Formula & Symmetry & Case & Functional & Remark & Result \\
\hline
titanium monocarbide & #225 & diffusion of interstitial C, path: the easiest & ML-r2SCAN on a learned potential's paths & - & diffusion energy barrier 0.33 eV \\
junction between Al$_{0.125}$Ga$_{0.875}$As$_{0.4375}$Sb$_{0.5625}$ and Al$_{0.75}$Ga$_{0.25}$As (substrate: In$_{0.125}$Ga$_{0.875}$As(001)) & - & - & ML-HSE06 + spin-orbit coupling & this method failed a lab check & band offset VBM(Al$_{0.125}$Ga$_{0.875}$As$_{0.4375}$Sb$_{0.5625}$) − VBM(Al$_{0.75}$Ga$_{0.25}$As) 1.05 eV \\
KGdZrC$_3$O$_{10}$ & #15 & - & ML-r2SCAN meta-GGA & - & ε$_{elec}$ from r2SCAN 3.02 \\
Mn$_2$Co$_3$As$_6$O$_{21}$ & #1 & - & ML-r2SCAN+U & - & hole effective mass m$_p$* 14.0 m₀ \\
amorphous Ti$_{24}$Sr$_{14.1}$O$_{62}$ & - & - & ML-r2SCAN+rVV10 & a learned potential made the glass & formation energy per atom -3.38 eV/atom \\
BaHoZn2Ir2Pb & C2/m & (001) surface & ML-r2SCAN meta-GGA & - & work function Φ 2.23 eV \\
TiNiP$_2$ & #58 & - & ML-r2SCAN meta-GGA & - & ρ(300 K) 31.0 micro-ohm cm \\
Rh$_2$Zn$_4$GeSi & #187 & - & ML-r2SCAN meta-GGA & - & ω$_p$ 5.69 eV \\
Zn$_4$TeSe$_3$ & #215 & - & ML-r2SCAN and r2SCAN+rVV10 & - & electronic dielectric constant 6.79 \\
K$_2$Mn$_2$Se$_3$S & #2 & - & ML-r2SCAN+rVV10 & - & hole effective mass m$_p$* 2.31 m₀ \\
KNaPb$_2$S$_3$ & #111 & - & ML-r2SCAN+rVV10 & - & bulk modulus B 27.8 GPa \\
LuAlSeS$_2$ & #160 & for T = 300 K & ML-r2SCAN+rVV10 & - & isotopically pure lattice thermal conductivity 11.4 W m-1 K-1 \\
amorphous Si$_{24.8}$Na$_{12.6}$P$_2$O$_{60.7}$ & - & - & ML-r2SCAN meta-GGA & a learned potential made the glass & static relative permittivity 5.25 \\
V$_4$InC$_3$ (0001) & #194 & - & ML-r2SCAN meta-GGA & - & work function Φ 4.39 eV \\
VN in contact with AlSb (001) & - & - & ML-r2SCAN meta-GGA & - & specific interfacial energy 0.49 J/m^2 \\
ZnFeCuO4 & Imma & neutral O vacancy, O-rich & ML-r2SCAN+U & - & energy of formation 2.20 eV \\
amorphous Hf$_{15.3}$Ta$_{11.1}$Al$_{6.2}$O$_{67.5}$ & - & - & ML-r2SCAN+rVV10 & a learned potential made the glass & elastic modulus 128 GPa \\
CuGaSi$_2$As$_4$ (010) & #7 & - & ML-r2SCAN meta-GGA & - & IP 5.01 eV \\
YAuGeTe3 & Cmcm & (010) surface & ML-r2SCAN+rVV10 & - & work function Φ 4.65 eV \\
Al host with Mg solute at T = 450 K & - & - & ML-r2SCAN meta-GGA & - & Gibbs free energy of grain boundary segregation -0.34 eV \\
Hf$_3$Re$_{10}$O$_{20}$ & #51 & neutral vacancy on the O sublattice, O-rich & ML-r2SCAN meta-GGA & - & energy of formation 4.21 eV \\
Sr$_4$AlTaO$_8$ & #122 & - & ML-r2SCAN meta-GGA & - & estimated energy band gap 4.18 eV \\
Bi2SiO5 & Pnma & - & ML-HSE06 hybrid DFT & - & estimated energy band gap 3.71 eV \\
PtBi$_2$ in contact with H-terminated diamond (111) & - & - & ML-r2SCAN meta-GGA & - & specific interfacial energy -0.33 J/m^2 \\
Y$_3$Cu$_4$Sn$_4$ & #71 & - & ML-r2SCAN meta-GGA & - & heat of formation -0.57 eV/atom \\
Nb$_3$Ga$_2$ in contact with F-terminated diamond (111) & - & - & ML-r2SCAN meta-GGA & - & specific interfacial energy -3.44 J/m^2 \\
Zr$_{0.9}$Gd$_{0.1}$O$_{1.19}$N$_{0.51}$/GaN gate stack & - & - & ML-r2SCAN with hybrid band edges & a learned potential made the glass; this method failed a lab check & band offset CBM(Zr$_{0.9}$Gd$_{0.1}$O$_{1.19}$N$_{0.51}$) − CBM(GaN) 0.68 eV \\
Ba2Cu4ZnGa3 & P-4m2 & - & ML-r2SCAN meta-GGA & - & bulk modulus B 58 GPa \\
TePd$_2$In & #225 & - & ML-DFT (PBEsol) & - & shear modulus 17.1 GPa \\
Fm-3m Co2MnSi(111) on I4/mmm Nd2O2Te(103) & - & - & ML-r2SCAN+rVV10 with HSE06 band edges & this method failed a lab check; 4f levels left out & n-SBH 0.71 eV \\
amorphous Ge29As36Te35 & - & - & ML-r2SCAN meta-GGA & a learned potential made the glass & static relative permittivity 21.3 \\
film of tetragonal AgGaS$_2$ (101) on hexagonal GaS (0001) & - & - & ML-r2SCAN+rVV10 with HSE06 band edges & - & band offset VBM(AgGaS$_2$) − VBM(GaS) 0.20 eV \\